Properties predicted by machine learning for materials that may not exist:

rhombohedral BaCuBiSbO6 [R3] by ML-r²SCAN -> electronic part of the relative permittivity (εel) 5.39
Dy(SeO3)Cl [Pnma] by ML-r²SCAN -> electronic part of the relative permittivity (εel) 3.14
HgMn3O7 [P63] by ML-HSE -> electronic part of the relative permittivity (εel) 6.14
monoclinic strontium nickel molybdate [C2/m] by ML-r2SCAN+U and HSE06 -> electronic part of the relative permittivity (εel) 4.75